| crystal | theory | remark | dens. [g/cm3] |
|---|---|---|---|
| Ge₁₅Te₇₈S₇ glass | ML-r2SCAN+rVV10 | a learned potential made the glass | 5.33 |
| amorphous Si50Hf42Mg8 oxide | ML-r2SCAN+rVV10 | a learned potential made the glass | 5.23 |
| amorphous As11Ti19Sb7S63 | ML-r2SCAN+rVV10 | a learned potential made the glass | 3.23 |
| (SnO₂)₀.₆₆(GeO₂)₀.₂₁(WO₃)₀.₁₃ glass | ML-r2SCAN+rVV10 | a learned potential made the glass | 6.06 |
| Si₃₂As₆₈ glass | ML-r2SCAN+rVV10 | a learned potential made the glass | 4.01 |
| amorphous Zr63Nb27Mo10 | ML-r2SCAN | a learned potential made the glass | 7.24 |
| (SiO₂)₀.₈₆₈(Nb₂O₅)₀.₀₄₉(B₂O₃)₀.₀₄₉(ZrO₂)₀.₀₃₃ glass | ML-r2SCAN+rVV10 | a learned potential made the glass | 2.44 |
| glassy Mo₅₄Co₂₈Zr₁₈ | ML-r2SCAN | a learned potential made the glass | 8.99 |
| (ZrO₂)₀.₆₆₃(Al₂O₃)₀.₁₂₄(ZnO)₀.₂₁₃ glass | ML-r2SCAN+rVV10 | a learned potential made the glass | 5.08 |
| (Y₂O₃)₀.₅₅(SiO₂)₀.₂₄₈(MgO)₀.₂₀₂ glass | ML-r2SCAN+rVV10 | a learned potential made the glass | 4.62 |
| (TeO₂)₀.₆₃(ZrO₂)₀.₃₇ glass | ML-r2SCAN+rVV10 | a learned potential made the glass | 5.28 |
| (Ta₂O₅)₀.₈₃₅(ZrO₂)₀.₁₆₅ glass | ML-r2SCAN+rVV10 | a learned potential made the glass | 7.37 |
| (TeO₂)₀.₇₈(SiO₂)₀.₂₂ glass | ML-r2SCAN+rVV10 | a learned potential made the glass | 5.00 |
| amorphous Zr52Ni24P24 | ML-r2SCAN | a learned potential made the glass | 6.60 |
| glassy Ni₆₄W₂₆B₁₀ | ML-r2SCAN | a learned potential made the glass | 12.57 |
| (HfO₂)₀.₅₄₅(TiO₂)₀.₃₁₈(Al₂O₃)₀.₁₃₆ glass | ML-r2SCAN+rVV10 | a learned potential made the glass | 6.76 |
| In₁₃Ge₃₂Te₁₁S₄₄ glass | ML-r2SCAN+rVV10 | a learned potential made the glass | 4.28 |
| amorphous Ga29Si49Se22 | ML-r2SCAN+rVV10 | a learned potential made the glass | 4.01 |
| (Ta₂O₅)₀.₇₇(ZnO)₀.₁₅₉(BaO)₀.₀₇₁ glass | ML-r2SCAN+rVV10 | a learned potential made the glass | 7.43 |
| amorphous Lu94In6 oxide | ML-r2SCAN+rVV10 | a learned potential made the glass | 9.15 |
| (In₂O₃)₀.₂₈₂(ZnO)₀.₄₆₂(ZrO₂)₀.₁₇₉(GeO₂)₀.₀₇₇ glass | ML-r2SCAN+rVV10 | a learned potential made the glass | 6.12 |
| Ge₂₈B₇₂ glass | ML-r2SCAN | a learned potential made the glass | 4.92 |
| Ge₁₄Si₅₆Te₉Se₂₁ glass | ML-r2SCAN+rVV10 | a learned potential made the glass | 3.69 |
| (MgO)₀.₈₃(Ga₂O₃)₀.₁₁₁(Y₂O₃)₀.₀₅₈ glass | ML-r2SCAN+rVV10 | a learned potential made the glass | 3.76 |